Rough figures, taken from calculations and perturbed at random

Within approximate HSE06, the Ca_Al-Si_Al pair in wurtzite AlN (P63mc) is found to have a binding energy associated with Ca_Al(0) + Si_Al(+1) → Ca_Al–Si_Al(+1) of 0.12 eV.
Within approximate HSE06, a single Sn atom replacing Hf paired with Mg on the Hf sublattice at nearest-neighbour distance in monoclinic HfO2 (P21/c) is found to have a binding energy (positive if they attract) (Mg_Hf(-2) + Sn_Hf(0) → Mg_Hf–Sn_Hf(-2)) of -0.2 eV.
A Sb_Si substitution beside substitutional P on the Si sublattice in zinc-blende SiGe (an ordered alloy) was studied in approximate HSE06 (remark: P_Si(+1) can rearrange into a lower defect), where its fixed-charge binding energy for P_Si(+1) + Sb_Si(+1) + e⁻ → P_Si–Sb_Si(+1) equals 0.16 eV.
Within approximate HSE06, a complex of the Y_Zr substitutional defect and Al at a site normally held by Hf at nearest-neighbour separation in HfZrO4 (Pc) (an ordered alloy) (remark: the host may rearrange around Al_Hf–Y_Zr(0)) is found to have an energy lowering upon pairing, Al_Hf(0) + Y_Zr(0) → Al_Hf–Y_Zr(0) of 1.62 eV.